Estimates from a network trained on simulations for real and hypothetical materials (not calculations)

[ML-r2SCAN meta-GGA] K/α-Ga2O3 (0001) contact: areal energy density of the interface = -1.03 J m⁻²
[ML-HSE06 hybrid DFT] amorphous As34Ge19Ga8Te39 (remark: a learned potential made the glass): estimated band gap excluding tail states = 1.43 eV
[ML-r2SCAN meta-GGA] cubic Sm6Mn23 (Fm-3m): shear modulus of elasticity = 54 GPa
[ML-r²SCAN with HSE06's shift] amorphous Al0.47Zn0.32Ta0.11W0.1O1.6 (remark: a learned potential made the glass; this method failed a lab check): estimated optical gap E_opt from Tauc extrapolation = 4.43 eV
[ML-r2SCAN meta-GGA] tetragonal ScAc2Ru (P4/nmm), (110) surface: work function φ = 2.84 eV
[ML-r2SCAN meta-GGA] orthorhombic YNiRhIrSb2 (I2_12_12_1): formation energy from the elements = -0.63 eV/atom
[ML-r²SCAN+rVV10] amorphous SiAlBOxNy (Si:Al:B = 59:29:12, O:N = 30:70) (remark: a learned potential made the glass): Young's modulus (Y) = 197 GPa
[ML-r²SCAN on a learned potential's paths] orthorhombic RhAl (Pnn2), Al vacancy hopping, path: the easiest: migration energy barrier = 0.98 eV
[ML-r2SCAN meta-GGA] monoclinic Sr2AlSbO5 (C2), (111) surface: ionization potential (IP) = 4.73 eV
[ML-r2SCAN meta-GGA] orthorhombic Ca2Pd3Sn5 (Cmc2_1), Pd and Sn on each other's sites, charge: 0: E_f (close antisite pair) = 1.12 eV
[ML-HSE06 hybrid DFT] Tm2S3 (Pnma), (001) surface, from the bulk band edges (remark: 4f levels left out): ionization potential (IP) = 5.51 eV
[ML-r²SCAN+rVV10] CoSi2 (111)/WC (10-11) (remark: this method failed a lab check): work of separation = 3.83 J m⁻²
[ML-HSE06 with spin–orbit coupling] In0.9375Al0.0625As0.9375Sb0.0625/Al0.875Ga0.125As0.125Sb0.875 interface, pseudomorphic on InP(001) (remark: this method failed a lab check): conduction band discontinuity ΔE_c (positive if higher in Al0.875Ga0.125As0.125Sb0.875) = 1.00 eV
[ML-r2SCAN meta-GGA] monoclinic YAl7N8 (Cm): K_0 = 191 GPa
[ML-r2SCAN meta-GGA] trigonal SrAgCuSiTe4 (P3_1), at 300 kelvin: lattice contribution to thermal conductivity in the isotopically pure limit = 0.54 W/m·K
[ML-r2SCAN meta-GGA] Al2GeTe (I-42d), (001) surface: ionization potential (IP) = 5.06 eV
[ML-r2SCAN meta-GGA] orthorhombic TaAu2 (Cmcm): shear modulus of elasticity = 62 GPa
[ML-r²SCAN with HSE06's shift] amorphous Si0.61Al0.18B0.14Ti0.07O1.84 (remark: a learned potential made the glass; this method failed a lab check): estimated optical gap E_opt from Tauc extrapolation = 4.78 eV
[ML-r2SCAN meta-GGA] IrSn2/Si (110) contact, with segregated Ga: areal energy density of the interface = 0.62 J m⁻²
[ML-r2SCAN meta-GGA] hexagonal ErV6Sn6 (P6/mmm), (0001) surface: DFT-r2SCAN adsorption energy of atomic hydrogen = -1.31 eV
[ML-r2SCAN meta-GGA] monoclinic Rb2H7P3O9 (Pm): mean linear CTE at 300 K = 24.6 ×10⁻⁶ K⁻¹
[ML-r²SCAN+rVV10] TaTe2I2 (2L) (remark: this method failed a lab check): work of separation = 0.243 J m⁻²
[ML-HSE06 hybrid DFT] monoclinic Sm2(SO4)3 (C2/c): high-frequency dielectric constant ε_∞ = 2.64
[ML-r²SCAN+rVV10] bilayer CuC2OP2Br (remark: this method failed a lab check): work of separation = 0.247 J m⁻²